Within ML-r2SCAN meta-GGA, glassy Si-Al-Y-O-N (cation ratio Si:Al:Y = 54:24:22, N/(N+O) = 0.25) (remark: a learned potential made the glass) is found to have a predicted electronic band gap taking tail states into account of 3.67 eV.
A substitutional Na impurity at the Ca site (Na_Ca) in orthorhombic Ca3SiO (space group No. 74) (optimal growth conditions for forming the defect) was studied in ML-r2SCAN with HSE06 band edges (remark: further charges may be stable), where its defect formation enthalpy with the Fermi energy at midgap equals 0.10 eV.
A (131)-oriented surface of monoclinic Rh5W (space group No. 12) was studied in ML-r2SCAN+rVV10, where its work function φ equals 5.14 eV.
The (100) surface of Ba3WN4 (space group P4/nbm) was studied in ML-r2SCAN meta-GGA, where its specific surface energy equals 0.61 J m⁻².
A (10-2)-oriented surface of triclinic CuGaMoO5 (space group No. 2) was studied in ML-r2SCAN meta-GGA, where its E_vac − E_VBM equals 5.68 eV.
Within ML-r2SCAN meta-GGA, double perovskite Sr2GaTaO6 (space group No. 225) is found to have an orientation-averaged linear expansion coefficient α(300 K) of 8.5 ppm/K.
monoclinic Na2BeSiSe4 (space group No. 15) was studied in ML-r2SCAN meta-GGA, where its r2SCAN high-frequency relative permittivity equals 4.86.
Within ML-r2SCAN on a learned potential's paths, Mg migration by the vacancy mechanism in Ca2MgB12O21 (space group Pm) (charge: 3, path: the easiest) is found to have an E_m of 2.04 eV.
Within ML-r2SCAN+rVV10, Ba4CaY2MnS10 (space group Pm) is found to have a conduction-band effective mass of 2.29 m0.
triclinic Sr2ScB3Te2O12 (space group No. 1) was studied in ML-r2SCAN meta-GGA, where its ε(0) equals 12.2.
tetragonal Na4Pd3O8 (space group No. 115) was studied in ML-r2SCAN meta-GGA, where its conduction-band effective mass equals 1.31 m0.
Within ML-r2SCAN meta-GGA, CaAu5/AlN(0001) is found to have a γ_int of 1.17 J m⁻².